At the ML-r²SCAN level, α-FeSi2 in contact with AlN(0001) shows an interface energy of 1.77 J/m².
At the ML-r²SCAN level, Ti3Au in contact with ZnO(000-1) shows an interface energy of -3.98 J/m².
According to ML-r²SCAN, In in contact with InGaP2(001) has an interface energy of 0.34 J/m².
According to ML-r²SCAN, CaMg2 on 3C-SiC(001) has an interface energy of 1.53 J/m².
According to ML-r²SCAN, ScGa in contact with GaSb(110) has an interface energy of 0.23 J/m².
According to ML-r²SCAN, TiCo3 in contact with InAs(110) has an interface energy of 1.11 J/m².
At the ML-r²SCAN level, WGe2 in contact with ZnO(10-10) shows an interface energy of 1.49 J/m².
At the ML-r²SCAN level, RuO2 in contact with AlN(000-1) shows an interface energy of -3.40 J/m².
According to ML-r²SCAN, TiB2 on Si(110), with segregated Au has an interface energy of 1.73 J/m².
According to ML-r²SCAN, TaSi2 in contact with diamond(110) has an interface energy of 4.23 J/m².
According to ML-r²SCAN, Mg2Cu in contact with CdSe(0001) has an interface energy of -0.74 J/m².
At the ML-r²SCAN level, ZrGa in contact with GaP(001) shows an interface energy of 0.02 J/m².